Surrogate-model predictions

crystal	method	remark	interfacial work of separation [J/m2]
W5Si3-type V₅Si₃(101)/trigonal Ti₆O(101̄0)	ML-predicted r²SCAN+rVV10	-	4.8
tetragonal AgGaSe₂(110)/tetragonal BaTiO₃(110)	ML-predicted r²SCAN+rVV10	-	1
P-3m1 Sm2O2Se(01-11) on Pnnm In4Se3(100)	ML-predicted r²SCAN+rVV10	-	0.7
tetragonal YB₄(110)/NaCl-type ThP(100)	ML-predicted r²SCAN+rVV10	-	2.2
hexagonal Nb₃Te₄(101̄0)/hexagonal LiO(112̄0)	ML-predicted r²SCAN+rVV10	this method failed a lab check: work of separation	2
hexagonal Pt₂B(101̄0)/tetragonal CrO₂(101)	ML-predicted r²SCAN+rVV10	-	2.3
rhombohedral perovskite PrAlO₃(011̄2)/tetragonal TmOI(001)	ML-predicted r²SCAN+rVV10	-	0.7
F-43m ZnS(110) on Ama2 Sr2GeSe4(100)	ML-predicted r²SCAN+rVV10	-	0.5
orthorhombic HfSi(210)/cubic RbHgF₃(100)	ML-predicted r²SCAN+rVV10	this method failed a lab check: work of separation	2.9
Ce(111) on a NaTaO₃(010) (orthorhombic perovskite structure) substrate	ML-predicted r²SCAN+rVV10	this method failed a lab check: a work of adhesion's change between two substrates	1.2
Imma BaAg2(112) on P4/mbm Ta3B2(110)	ML-predicted r²SCAN+rVV10	-	2.3
Tl(0001) on a MoC(101̄0) (tungsten carbide structure) substrate	ML-predicted r²SCAN+rVV10	this method has passed no lab check, and failed one on pairs that react	1.6
orthorhombic AgCuS(010)/trigonal La₂O₂Se(011̄1)	ML-predicted r²SCAN+rVV10	-	0.7
orthorhombic LaInO₃(001)/orthorhombic LaYO₃(100)	ML-predicted r²SCAN+rVV10	-	2.4
rhombohedral MoS₂(0001)/chalcopyrite CaGeN₂(001)	ML-predicted r²SCAN+rVV10	-	0.6
P63/mmc PtSb(10-11) on Cmcm ZrSi(111)	ML-predicted r²SCAN+rVV10	-	2.5
orthorhombic MoGe₂(001)/monoclinic Cu₆Sn₅(100)	ML-predicted r²SCAN+rVV10	-	2.3
cubic SrTl(111)/rhombohedral AlF₃(0001)	ML-predicted r²SCAN+rVV10	this method failed a lab check: work of separation	1.6
cubic GaAs(110)/orthorhombic perovskite NdScO₃(100)	ML-predicted r²SCAN+rVV10	-	1.4
CaF2-type NiSi₂(111)/rhombohedral NaHoS₂(0001)	ML-predicted r²SCAN+rVV10	this method failed a lab check: work of separation	0.4
tetragonal FePt(001)/tetragonal Sr₄P₂O(001)	ML-predicted r²SCAN+rVV10	this method failed a lab check: work of separation	1.8
tetragonal NbRu(101)/tetragonal MoSi₂(001)	ML-predicted r²SCAN+rVV10	-	4.5
tetragonal NbAs(001)/monoclinic In₂Ge₂O₇(010)	ML-predicted r²SCAN+rVV10	this method failed a lab check: work of separation	2.9
MgCu2-type YPt₂(111)/cubic Yb(100)	ML-predicted r²SCAN+rVV10	-	3
hexagonal NiSb(101̄0)/bcc Cs(110)	ML-predicted r²SCAN+rVV10	-	1
tetragonal NbP(001)/orthorhombic Ni₂Si(100)	ML-predicted r²SCAN+rVV10	-	4.3
orthorhombic CuSe₂(010)/orthorhombic CsS(011)	ML-predicted r²SCAN+rVV10	this method failed a lab check: work of separation	0.3
half-Heusler TaRuSb(110)/tetragonal ZnSnAs₂(101)	ML-predicted r²SCAN+rVV10	-	2
Im-3m Na(110) on Ima2 Ca2Ga2O5(010)	ML-predicted r²SCAN+rVV10	this method failed a lab check: work of separation	0.9